- Nb2PdSe5 [C2/m]: ML-DFT (r2SCAN) reflectivity for light of wavelength 650 nm 35.8 %
- ClHoO5Te2 [P-1, #2]: ML-DFT (r2SCAN) (remark: 4f levels left out) Eg (r2SCAN, no SOC) 3.44 eV
- HfFeAs2 (hafnium iron arsenide) [P-3m1, #164]: ML-DFT (r2SCAN) elastic constant C33 177 GPa
- K2IrN2 (potassium iridium nitride) [P-3m1, #164]: ML-DFT (r2SCAN) volume per atom 22.3 Å³ per atom